Machine-learning estimates, not calculations

compound, functional, remark, result
carbon (111) (diamond structure)/lead (001) interface, ML-predicted r²SCAN+rVV10, this method failed its lab check, interface separation energy 0.5 J/m2
gadolinium antimonide (100)/IrGe4 (10-11), ML-predicted r²SCAN+rVV10, -, work of separation per unit area 1.5 J/m2
Ibam Ba2ZnAs2(010) on P63/mmc BN(0001), ML-predicted r²SCAN+rVV10, -, work of separation per unit area 0.3 J/m2
TmAu (111)/Ti2InN (0001), ML-predicted r²SCAN+rVV10, -, work of separation per unit area 3.1 J/m2
CuZn(110) on TiO2(101) (rutile structure), ML-predicted r²SCAN+rVV10, this method failed a lab check: a work of adhesion's change between two substrates, interface separation energy 0.9 J/m2
PdHg (111)/cubic zirconia (111), ML-predicted r²SCAN+rVV10, this method failed a lab check: work of separation, work of separation per unit area 0.8 J/m2
Nb5Te4 (100)/lead fluoride (111), ML-predicted r²SCAN+rVV10, this method failed a lab check: work of separation, work of separation per unit area 0.5 J/m2
V3B2 (100)/NdRhO3 (011), ML-predicted r²SCAN+rVV10, this method failed a lab check: work of separation, work of separation per unit area 4.9 J/m2
lithium phosphate (110) (lithiophosphate type)/niobium (110) interface, ML-predicted r²SCAN+rVV10, this method failed a lab check: a work of adhesion's change between two substrates, interface separation energy 0.7 J/m2
scandium arsenide (100)/V2Se9 (110), ML-predicted r²SCAN+rVV10, this method failed a lab check: work of separation, work of separation per unit area 0.4 J/m2
Pm-3m SmRh(100) on Pna21 BeSiN2(100), ML-predicted r²SCAN+rVV10, this method failed a lab check: work of separation, work of separation per unit area 2.8 J/m2
Rh(001) on Li3PO4(110) (lithiophosphate structure), ML-predicted r²SCAN+rVV10, this method failed a lab check: a work of adhesion's change between two substrates, interface separation energy 0.7 J/m2
I4/mmm WSi2(110) on Pm-3n Nb3Sn(100), ML-predicted r²SCAN+rVV10, -, work of separation per unit area 3.6 J/m2
I4/mcm TiSb2(110) on P63/mmc Cr2AlC(0001), ML-predicted r²SCAN+rVV10, -, work of separation per unit area 3.7 J/m2
CaSnF6 (01-12)/indium monoselenide (0001) (P63/mmc), ML-predicted r²SCAN+rVV10, -, work of separation per unit area 0.1 J/m2
Ca3SnO (110)/beryllium sulfide (110), ML-predicted r²SCAN+rVV10, -, work of separation per unit area 0.6 J/m2
titanium disilicide (111) (Fddd)/LaCu2 (0001), ML-predicted r²SCAN+rVV10, -, work of separation per unit area 2.9 J/m2
P4/mmm FeNi(001) on P63mc Ru7B3(0001), ML-predicted r²SCAN+rVV10, -, work of separation per unit area 5.2 J/m2
Pm-3m Pd3Sn(100) on Fm-3m Pt(111), ML-predicted r²SCAN+rVV10, -, work of separation per unit area 3.6 J/m2
calcium titanate (100) (orthorhombic perovskite type)/copper (001) interface, ML-predicted r²SCAN+rVV10, this method failed a lab check: a work of adhesion's change between two substrates, interface separation energy 1 J/m2
tungsten diphosphide (010)/Zn2PN3 (100), ML-predicted r²SCAN+rVV10, this method failed a lab check: work of separation, work of separation per unit area 0.7 J/m2
platinum dioxide (100)/InGaSb2 (112) [zincblende (110)], ML-predicted r²SCAN+rVV10, -, work of separation per unit area 2.2 J/m2
LaPb3 (110)/potassium hydride (110), ML-predicted r²SCAN+rVV10, this method failed a lab check: work of separation, work of separation per unit area 0.6 J/m2
Pm-3m YB6(111) on Fm-3m Au(111), ML-predicted r²SCAN+rVV10, -, work of separation per unit area 2 J/m2